Approximate values from a learned model for real and hypothetical materials (not simulated directly).

ML-r²SCAN+rVV10 shifted to the HSE06 gap run on AlSiS (R-3m) finished: ordinary refractive index at 589 nm = 2.85
ML-r²SCAN shifted to the HSE06 gap run on rhombohedral ScAgSe2O8 (R-3, rhombohedral) finished: ordinary refractive index at 589 nm = 1.85
ML-r²SCAN+rVV10 shifted to the HSE06 gap run on rhombohedral ordered Cs0.5Rb0.5Br (R-3m, rhombohedral) finished: ordinary refractive index at 589 nm = 1.62
ML-r²SCAN shifted to the HSE06 gap run on Ra3Mo2O6N2 (R-3m) finished: ordinary refractive index at 589 nm = 2.09
ML-r²SCAN+rVV10 shifted to the HSE06 gap run on rhombohedral HgK4As2 (R-3m, rhombohedral) finished: ordinary refractive index at 589 nm = 2.39
ML-r²SCAN shifted to the HSE06 gap with spin–orbit coupling run on hexagonal BaRb2I2Cl2 (P-6, hexagonal) finished: ordinary refractive index at 589 nm = 1.80
ML-r²SCAN shifted to the HSE06 gap run on Cu2TiO4 (I41/amd) finished: ordinary refractive index at 589 nm = 2.34
ML-r²SCAN+rVV10 shifted to the HSE06 gap run on trigonal NiMn8Mg3O32 (P-3m1, trigonal) finished: ordinary refractive index at 589 nm = 2.44
ML-r²SCAN+rVV10 shifted to the HSE06 gap run on trigonal Mn2CdO8 (P-3m1, trigonal) finished: ordinary refractive index at 589 nm = 2.47
ML-r²SCAN shifted to the HSE06 gap run on tetragonal HfOF2 (P4/mmm, tetragonal) finished: ordinary refractive index at 589 nm = 1.71
ML-r²SCAN+rVV10 shifted to the HSE06 gap run on tetragonal AuCuRb2Br6 (I4/mmm, tetragonal) finished: ordinary refractive index at 589 nm = 1.137
ML-r²SCAN+rVV10 shifted to the HSE06 gap run on tetragonal SnTlNaBr4 (I4mm, tetragonal) finished: ordinary refractive index at 589 nm = 2.56